orthorhombic CaGeS2 (Pmn21, #31) was studied in ML-r²SCAN shifted to the HSE06 gap, where its refractive index n in the crystallographic c direction at λ = 589 nm equals 3.40.
rhombohedral Ge3NaSbTe5 (R3m, #160) was studied in ML-r²SCAN+rVV10 shifted to the HSE06 gap, where its refractive index n in the crystallographic c direction at λ = 589 nm equals 6.25.